At the ML-r²SCAN level, the (01-12) face of Pd2Tl2In (P-3m1) shows a surface energy of 0.65 J/m².
At the ML-r²SCAN level, the (001) surface of CaSnBr4 (C2/m) shows a surface energy of 0.03 J/m².
At the ML-r²SCAN+rVV10 level, the (100) surface of PdIr4As12 (Im-3) shows a surface energy of 1.13 J/m².
At the ML-r²SCAN level, the (001) face of CaPd4Ti4 (I4/m) shows a surface energy of 1.39 J/m².